Estimates for ideal, clean interfaces

LuPd (110) (Pm-3m) with a TiSi2 (021) (Cmcm) overlayer by ML-estimated r2SCAN+rVV10 → work of separation (WoS) 2.8 J m-2
Rh (111) (Fm-3m) with a Ni3C (11-23) (R-3c) overlayer by ML-estimated r2SCAN+rVV10 → work of separation (WoS) 4.6 J m-2
TiB2 (0001) (P6/mmm) with a MgPd (100) (Pm-3m) overlayer by ML-estimated r2SCAN+rVV10 → work of separation (WoS) 4.5 J m-2
CoAl2O4 (110) (Fd-3m) with a ScPd3 (110) (Pm-3m) overlayer by ML-estimated r2SCAN+rVV10 (remark: this method failed a lab check: work of separation) → work of separation (WoS) 2.4 J m-2
Pnnm Zr2Se(100) on P63/mmc Tm(10-10) by ML-estimated r2SCAN+rVV10 → work of separation (WoS) 2.3 J m-2
ThNi2 (10-11) (P6/mmm) with a Cu (110) (Fm-3m) overlayer by ML-estimated r2SCAN+rVV10 → work of separation (WoS) 3 J m-2
ZnGeAs2 (101) (I-42d) with a WS2 (0001) (P6_3/mmc) overlayer by ML-estimated r2SCAN+rVV10 → work of separation (WoS) 0.2 J m-2
GaS (0001) (P6_3/mmc) with an InS (101) (Pnnm) overlayer by ML-estimated r2SCAN+rVV10 → work of separation (WoS) 0.3 J m-2
Dy (0001) (P6_3/mmc) with a TbMg (111) (Pm-3m) overlayer by ML-estimated r2SCAN+rVV10 → work of separation (WoS) 1.9 J m-2
RuSi (110) (P2_13) with an InS (100) (Pnnm) overlayer by ML-estimated r2SCAN+rVV10 → work of separation (WoS) 1.3 J m-2
Mo (110)/TiAl-terminated Ti3AlN (111) interface by ML-estimated r2SCAN+rVV10 (remark: this method has passed no lab check, and failed one on pairs that react) → interfacial cleavage energy 5.2 J m-2
Fm-3m NaCl(110) on F-43m NdPdBi(110) by ML-estimated r2SCAN+rVV10 → work of separation (WoS) 0.6 J m-2
ZnTe (110) (F-43m) with a HfSe3 (001) (P2_1/m) overlayer by ML-estimated r2SCAN+rVV10 → work of separation (WoS) 0.2 J m-2
Ti (0001) (P6_3/mmc) with a HoRh (100) (Pm-3m) overlayer by ML-estimated r2SCAN+rVV10 → work of separation (WoS) 4.8 J m-2
Sc (0001)/brookite-type TiO2 (110) interface by ML-estimated r2SCAN+rVV10 (remark: this method failed a lab check: a work of adhesion's change between two substrates) → interfacial cleavage energy 3.6 J m-2
Pt2Ge3 (100) (Pnma) with a SrAg5 (10-10) (P6/mmm) overlayer by ML-estimated r2SCAN+rVV10 → work of separation (WoS) 2 J m-2
Pm-3n Nb3Au(110) on Pm-3m LuPd(110) by ML-estimated r2SCAN+rVV10 → work of separation (WoS) 3.2 J m-2
LaSeF (0001) (P6_3/mmc) with a Ti2AlC (0001) (P6_3/mmc) overlayer by ML-estimated r2SCAN+rVV10 (remark: this method failed a lab check: work of separation) → work of separation (WoS) 1.3 J m-2
Sr3GeO (010) (Pnma) with a HfO2 (100) (Pca2_1) overlayer by ML-estimated r2SCAN+rVV10 → work of separation (WoS) 1.8 J m-2
Pnma CaZrO3(010) on Fm-3m SrO(100) by ML-estimated r2SCAN+rVV10 → work of separation (WoS) 1 J m-2
P63/mmc Co(10-10) on Pnnm NiSb2(010) by ML-estimated r2SCAN+rVV10 → work of separation (WoS) 2.3 J m-2
Nb (110)/MgO (110) interface by ML-estimated r2SCAN+rVV10 (remark: this method failed a lab check: a work of adhesion's change between two substrates) → interfacial cleavage energy 2.1 J m-2
ZnTe (110) (F-43m) with a SiB3 (100) (Imma) overlayer by ML-estimated r2SCAN+rVV10 → work of separation (WoS) 1.8 J m-2
AgCuS (010) (Cmcm) with a Ge (110) (Fd-3m) overlayer by ML-estimated r2SCAN+rVV10 → work of separation (WoS) 1.3 J m-2
Al (100) (Fm-3m) with a Ti3Al (0001) (P6_3/mmc) overlayer by ML-estimated r2SCAN+rVV10 → work of separation (WoS) 3.4 J m-2
HfO2 (010) (Pbca) with an IrO2 (100) (P4_2/mnm) overlayer by ML-estimated r2SCAN+rVV10 (remark: this method failed a lab check: work of separation) → work of separation (WoS) 2.6 J m-2
AlInP2 (112) (P-4m2) [zincblende (110)] with a CuInSe2 (110) (I-42d) overlayer by ML-estimated r2SCAN+rVV10 → work of separation (WoS) 1.5 J m-2
PtCoO2 (0001) (R-3m) with a NbIr (100) (P4/mmm) overlayer by ML-estimated r2SCAN+rVV10 → work of separation (WoS) 6.2 J m-2
NiF2 (100) (P4_2/mnm) with a LaBi (100) (Fm-3m) overlayer by ML-estimated r2SCAN+rVV10 (remark: this method failed a lab check: work of separation) → work of separation (WoS) 0.9 J m-2
P-3m1 CaZn2P2(0001) on P-3m1 Nd2O2Se(0001) by ML-estimated r2SCAN+rVV10 → work of separation (WoS) 1.5 J m-2
BaS (100) (Fm-3m) with a Ni3N (0001) (P6_322) overlayer by ML-estimated r2SCAN+rVV10 (remark: this method failed a lab check: work of separation) → work of separation (WoS) 1.3 J m-2
GaN (111)B (F-43m) with an YH2 (111) (Fm-3m) overlayer by ML-estimated r2SCAN+rVV10 (remark: this method failed a lab check: work of separation) → work of separation (WoS) 2.9 J m-2